Predictions of a model fitted to DFT for materials that may not exist (not calculations).

Formula  Method  Remark  εs
amorphous Te55Ta23W15Mo7 oxide  ML-r2SCAN  a learned potential made the glass  22.4
non-crystalline La₂O₃-SiO₂-TiO₂ (30.7 mol% La₂O₃ and 10.5 mol% TiO₂, balance SiO₂)  ML-r2SCAN  a learned potential made the glass  14.7
non-crystalline SnO₂-ZnO-MgO (25 mol% ZnO and 14 mol% MgO, balance SnO₂)  ML-r2SCAN  a learned potential made the glass  14.2
non-crystalline Nb₀.₇₈Ta₀.₂₂O₂.₅  ML-r2SCAN  a learned potential made the glass  23.2
non-crystalline HfO₂-SiO₂-BaO (27 mol% SiO₂ and 10 mol% BaO, balance HfO₂)  ML-r2SCAN  a learned potential made the glass  13.1
amorphous W43Si41Zn16 oxide  ML-r2SCAN  a learned potential made the glass  6.94
non-crystalline As₁₇Ge₃₇S₂₁Se₂₅  ML-r2SCAN  a learned potential made the glass  13.9
non-crystalline Y₀.₈₂Si₀.₁₁Ge₀.₀₇OxNy (N/(N+O) = 0.26)  ML-r2SCAN  a learned potential made the glass  18.4
non-crystalline Te₀.₈₉Zr₀.₁₁O₂  ML-r2SCAN  a learned potential made the glass  22.2
amorphous Ti36Si35Al29 oxynitride with 50% N  ML-r2SCAN  a learned potential made the glass  14.2
amorphous Mg50H30N11B9 at 1.971 g/cm³  ML-r2SCAN  a learned potential made the glass  10.6
non-crystalline HfO₂-Al₂O₃-Nb₂O₅ (18.7 mol% Al₂O₃ and 10.3 mol% Nb₂O₅, balance HfO₂)  ML-r2SCAN  a learned potential made the glass  17.0